Estimates, from a fitted model

Columns: ML-estimated Debye temperature Θ_D [K]; ML-estimated bulk modulus [gigapascals]
Nb2In0.15Sn0.85C (space group P6_3/mmc) = 371, 172
Ta3CrSe6 (space group P6322) = 262, 89
KBa2PtO6 = 252, 68
ZnCd2HgSe4 = 186, 53
ZnNO3 = 348, 52
Ba0.42Ni4Sb5.53Si6.47 = 347, 96
As3Cr3Na2 = 246, 46.9
YS3 = 296, 54